# Neural-network predictions for materials that may not exist

δ-Ni₂Si (100) deposited on orthorhombic TaVO₅ (100) by ML-r2SCAN+rVV10 with HSE06 band edges (remark: this method failed a lab check) => n-SBH 0.1 eV
B₃S₃Cl₃ in #176 by ML-r²SCAN => elastic shear modulus 6 GPa